Machine-learning estimates, not calculations

ML-r2SCAN predicts that the -2 state of vacancy-assisted Si on Ca sites (with V_Ca) in CaF2 (space group Fm-3m) (fluorite-type) has a migration barrier of 1.81 eV.
ML-estimated r2SCAN gives Ru migration by the vacancy mechanism in SiC (space group P63mc) (4H, on Si's site, paired with a vacancy of Si, charge +2) a hopping barrier for long-range diffusion of 5.67 eV.
ML-estimated HSE06 gives Ge atom at an interstitial site in the +2 charge state in zinc-blende AlAs a kinetic barrier to long-range diffusion of 1.47 eV.
ML-predicted r2SCAN predicts that the interstitial Mn atom in charge state +2 in germanium has a kinetic barrier to long-range diffusion of 0.5 eV.
ML-r2SCAN predicts that Cu in interstitial configuration in the +2 charge state in BN (zinc-blende) has an energy barrier for diffusion (excluding formation) of 1.05 eV.
surrogate r2SCAN gives mobile interstitial Ge with charge 0 in Y3Al5O12 (space group Ia-3d) (garnet) a migration barrier of 0.57 eV.
ML-HSE06 gives Mo migration by the interstitial mechanism in InGaAs2 (space group P-4m2) (ordered zinc-blende, charge +4) an energy barrier for diffusion (excluding formation) of 1.44 eV.
ML-estimated r2SCAN predicts that the interstitial As atom, q = -1 in GeO2 (rutile) has an energy barrier for diffusion (excluding formation) of 1.11 eV.
ML-HSE06 predicts that Si_i carrying total charge +2 in zinc-blende CdTe has a rate-limiting migration barrier of 0.75 eV.
estimated r2SCAN predicts that As_i in charge state +1 in anatase TiO2 has a migration barrier of 1.23 eV.
ML-estimated r2SCAN gives the interstitial S atom in charge state -2 in rhombohedral YOF a migration barrier of 1.7 eV.
ML-r2SCAN gives I in interstitial configuration in the +1 charge state in ZnTe (zinc-blende) a migration barrier of 0.82 eV.
ML-r2SCAN predicts that Cl_O bound to a nearest-neighbour O vacancy in the +1 charge state in zircon, ZrSiO4 has an activation energy for migration of 4.2 eV.
ML-HSE06 predicts that the +2 state of interstitial Ta atoms in Si (space group Fd-3m) (diamond-cubic) has a diffusion barrier of 2.41 eV.
ML-r2SCAN gives B(i) carrying total charge +1 in MgO (rock-salt) a hopping barrier for long-range diffusion of 1.97 eV.
estimated r2SCAN predicts that O in interstitial configuration in charge state +2 in AlN (space group P63mc) (wurtzite) has a rate-limiting migration barrier of 2.09 eV.
ML-predicted r2SCAN predicts that S-site Se with an adjacent S vacancy in charge state 0 in ZnS (zinc-blende) has a long-range migration barrier of 2.69 eV.
ML-predicted r2SCAN gives vacancy-mediated Ge diffusion in TaN (space group P-6m2) (WC-type, on N's site, paired with a vacancy of N) a migration barrier of 4.5 eV.
surrogate r2SCAN gives N_Ti–V_Ti pair in rock-salt TiC an activation energy for migration of 5.04 eV.
ML-predicted r2SCAN predicts that As substituting O and migrating via a O vacancy in charge state +1 in SnO2 (rutile) has a migration barrier of 2.5 eV.
surrogate HSE06 gives the Pt interstitial carrying total charge +1 in Si2N2O (orthorhombic) a migration enthalpy of 0.63 eV.
surrogate HSE06 gives Mn migration by the interstitial mechanism in ZnSe (space group F-43m) (zinc-blende, charge 0) a migration barrier of 0.42 eV.
ML-r2SCAN gives the S_O–V_O complex in the -2 charge state in ZrO2 (tetragonal) a migration barrier of 3.01 eV.
ML-predicted r2SCAN gives P on O moving with a neighbouring V_O [-1] in Al2O3 (corundum) a rate-limiting migration barrier of 4.81 eV.
ML-estimated r2SCAN predicts that Y substituting W and migrating via a W vacancy in W (bcc) has a migration enthalpy of 2.13 eV.
estimated r2SCAN predicts that the Y_C-V_C pair in the 0 charge state in C (space group Fd-3m) (diamond-cubic) has a kinetic barrier to long-range diffusion of 8.3 eV.
estimated r2SCAN predicts that Cr_N + V_N complex in rock-salt TiN has a migration barrier of 3.56 eV.
ML-r2SCAN gives the Cr interstitial, q = +6 in LaAlO3 (rhombohedral) a migration barrier of 3.11 eV.
estimated r2SCAN gives Cu migration by the interstitial mechanism in SiGe (space group F-43m) (ordered zinc-blende, charge -1) an activation energy for migration of 0.65 eV.
ML-r2SCAN gives diffusing Br interstitials in the +1 charge state in GaSb (space group F-43m) (zinc-blende) a migration barrier of 1.03 eV.
surrogate HSE06 gives the +2 state of diffusing Ta interstitials in bulk 2H-WS2 a migration barrier of 1.5 eV.
estimated HSE06 predicts that interstitially diffusing Sn, q = 0 in ZnO (wurtzite) has a migration barrier of 0.96 eV.